Output of a DFT surrogate for materials that may not exist.

ML-r2SCAN with HSE06 band edges gives Pm on Cd's site in CdSiP2 [I-42d] (remark: further charges may be stable; 4f levels left out) an E(+1/0) - E_VBM of 1.89 eV.
ML-r²SCAN gives Ca30Zn6In4Cu5 [P63/mmc] a plasma energy of 1.63 eV.
ML-r²SCAN gives Ca2Ge6CN8O4 [R-3m] (at 300 K) a κ_lat without phonon-isotope scattering of 10.2 W m⁻¹ K⁻¹.
ML-r2SCAN+U gives VMoO3 [Pc] (remark: without LO-TO splitting) a highest optical phonon frequency at Γ of 659 cm^-1.
ML-r²SCAN gives a Pt3Fe electrode on ZrO2 (remark: a learned potential made the glass; this method failed a lab check) an effective work function of 4.96 eV.
ML-r²SCAN gives CaPd2Si2 [I4/mmm] a shear modulus of elasticity of 47.3 GPa.
ML-r2SCAN+rVV10 predicts that Ca(111) deposited on Ni2Si(101) (remark: this method failed a lab check) has an ideal work of separation of 2.56 J/m2.
ML-HSE06 + SOC predicts that the junction between InxGa1−xP (x = 0.9375) and GaAs1−xSbx (x = 0.375), strained to GaAs (001) (remark: this method failed a lab check) has a valence band offset of In0.9375Ga0.0625P with respect to GaAs0.625Sb0.375 of -0.84 eV.